Formula  Space group  Functional  Formation energy [eV per atom]
La$_{2}$CaSe$_{4}$  Cmcm, orthorhombic  ML-r2SCAN meta-GGA  -2.23